These calculated values have been blurred a little, so none is exact

At the approximate HSE06 level, a La_Hf-C_O pair in monoclinic HfO2 shows a transition level above valence band (-1/-2) of 3.9 eV.